| formula | theory | remark | predicted Tauc gap [eV] |
|---|---|---|---|
| niobium titanium oxide glass (Ti/(Nb+Ti) = 0.4) | ML-r2SCAN with HSE06's shift | a learned potential made the glass; this method failed a lab check | 4.09 |
| Se-P-Ti glass (14 at.% P and 7 at.% Ti, balance Se) | ML-r2SCAN with HSE06's shift | a learned potential made the glass; this method failed a lab check | 1.44 |